Surrogate-model predictions

α-quartz GeO2 in P3121, Mg on Ge's site next to Y on Ge's site; ML-predicted HSE06; pair binding energy for neutral pair from neutral constituents (> 0 is attractive): 2.2 eV
monoclinic ZrO2 in P21/c, C on O's site next to interstitial O; ML-HSE06 (remark: shallow levels aren't counted); (2-/4-) thermodynamic transition level above the valence band edge: 3.9 eV
ordered Hf₀.₅Zr₀.₅O₂ in Pc, monoclinic, defect pair of interstitial copper and interstitial lithium, compositionally ordered alloy; ML-HSE06 (remark: shallow levels aren't counted); (4+/3+) thermodynamic transition level above the valence band edge: 0.53 eV
monoclinic Ga₂O₃, defect pair of substitutional lanthanum on the gallium site and substitutional nickel on the gallium site; ML-predicted HSE06 (remark: shallow levels aren't counted); (2+/+) thermodynamic transition level above the valence band edge: 0.49 eV
HfO2 in Pca21, interstitial Cu next to interstitial Fe; ML-HSE06 (remark: shallow levels aren't counted); (4+/3+) thermodynamic transition level above the valence band edge: 1.82 eV
SiC in F-43m, Cd migration by the interstitial mechanism, 3C, charge +2; estimated r2SCAN; migration barrier: 1.9 eV
fluorite-type CaF₂, diffusion of interstitial tin, charge state 0; ML-predicted HSE06; migration barrier: 0.79 eV
HfSiO₄ in I4₁/amd, tetragonal, defect pair of substitutional boron on the hafnium site and substitutional zinc on the silicon site; ML-HSE06; pair binding energy for neutral pair from neutral constituents (> 0 is attractive): 1.58 eV
β-Si₃N₄, defect pair of substitutional arsenic on the nitrogen site and substitutional gallium on the nitrogen site; ML-predicted HSE06; pair binding energy for (As_N-Ga_N)⁰ from As_N⁰ + Ga_N⁰ (> 0 is attractive): 0.76 eV
Si, defect pair of a substitutional silver dopant and a substitutional tungsten dopant; surrogate HSE06; pair binding energy for (Ag_Si-W_Si)⁻ from Ag_Si⁻ + W_Si⁰ (> 0 is attractive): 2.07 eV
GaAs, diffusion of interstitial zirconium, charge state +4; surrogate HSE06; migration barrier: 2.2 eV
GaN, defect pair of substitutional carbon on the nitrogen site and interstitial nickel; surrogate HSE06 (remark: shallow levels aren't counted); (+/0) thermodynamic transition level above the valence band edge: 1.61 eV